# Learned estimates of DFT results for materials that may not exist

formula; theory; remark; unrelaxed interfacial separation energy per unit area [J/m2]
Mg3Nb electrode on a-SiO2; ML-r2SCAN; a learned potential made the glass; 1.14
crystalline Pt3W electrode on a-HfO2; ML-r2SCAN; a learned potential made the glass; 2.41
Ta3Ag on amorphous HfSiO4; ML-r2SCAN; a learned potential made the glass; 1.13
Tl3Co electrode on a-SiO2; ML-r2SCAN; a learned potential made the glass; 0.10
largely disordered AlLu electrode on a-ZrO2; ML-r2SCAN; a learned potential made the glass; 4.20
crystalline Mo3ScN4 electrode on a-HfSiO4; ML-r2SCAN; a learned potential made the glass; 1.28
crystalline NbZr electrode on a-Al2O3; ML-r2SCAN; a learned potential made the glass; 3.66
PtCd on amorphous ZrO2; ML-r2SCAN; a learned potential made the glass; 1.03
crystalline IrNb electrode on a-HfO2; ML-r2SCAN; a learned potential made the glass; 3.78
PdTc electrode on a-HfO2, interfacial oxygen 4.5 nm⁻²; ML-r2SCAN; a learned potential made the glass; 2.53
crystalline Nb3MoC4 electrode on a-Al2O3; ML-r2SCAN; a learned potential made the glass; 1.07
crystalline MoLa electrode on a-Al2O3, interfacial oxygen 7 nm⁻²; ML-r2SCAN; a learned potential made the glass; 2.57
crystalline TiPtC2 electrode on a-Al2O3; ML-r2SCAN; a learned potential made the glass; 1.39
OsZr electrode on a-ZrO2; ML-r2SCAN; a learned potential made the glass; 3.82
Ru3Ga on amorphous Al2O3; ML-r2SCAN; a learned potential made the glass; 1.19
Ba3Co on amorphous SiO2; ML-r2SCAN; a learned potential made the glass; 2.57
PdSi on amorphous Al2O3 with 4.5 O/nm² between them; ML-r2SCAN; a learned potential made the glass; 2.71
crystalline NbTiN2 electrode on a-HfSiO4; ML-r2SCAN; a learned potential made the glass; 1.06
Ca3Y on amorphous Al2O3; ML-r2SCAN; a learned potential made the glass; 3.16
V3Be electrode on a-ZrO2; ML-r2SCAN; a learned potential made the glass; 3.73
crystalline Ta3AlN4 electrode on a-ZrO2; ML-r2SCAN; a learned potential made the glass; 2.29
Al3Ta on amorphous ZrO2; ML-r2SCAN; a learned potential made the glass; 2.06
Rh3Al electrode on a-ZrO2; ML-r2SCAN; a learned potential made the glass; 2.10
crystalline WYN2 electrode on a-HfO2; ML-r2SCAN; a learned potential made the glass; 2.32